formula & symmetry & theory & shear modulus [GPa] \\
\hline
CsKYMg8Zr5Al16 & P2/m & ML-r2SCAN & 34.1 \\